Formula, Functional, Remark, Result
"amorphous germanium-silicon-arsenic-selenium (8 at.% Ge, 3 at.% Si, 33 at.% As and 56 at.% Se)", ML-r²SCAN+D3, a learned potential made the glass, estimated band gap excluding tail states 1.75 eV
amorphous Sb79Sr13Ti8 oxynitride with 37% N, ML-HSE, a learned potential made the glass, estimated electronic band gap taking tail states into account 2.65 eV
amorphous Si17.7La13.6Mg9.9O45.3N13.5, ML-HSE, a learned potential made the glass, estimated electronic band gap taking tail states into account 4.21 eV
amorphous As87Ti7Al6 oxide, ML-HSE, a learned potential made the glass, estimated electronic band gap taking tail states into account 4.42 eV
amorphous germanium-selenium (11 at.% Ge and 89 at.% Se), ML-r²SCAN+D3, a learned potential made the glass, estimated band gap excluding tail states 1.70 eV
"amorphous silicon-arsenic-antimony-selenium-sulfur (37 at.% Si, 5 at.% As, 9 at.% Sb, 24 at.% Se and 25 at.% S)", ML-HSE, a learned potential made the glass, estimated band gap excluding tail states 2.37 eV
"amorphous gallium-arsenic-tellurium-selenium (15 at.% Ga, 9 at.% As, 63 at.% Te and 13 at.% Se)", ML-HSE, a learned potential made the glass, estimated band gap excluding tail states 1.33 eV
amorphous Ti46Si40Y14 oxide, ML-r²SCAN, a learned potential made the glass, estimated electronic band gap taking tail states into account 3.14 eV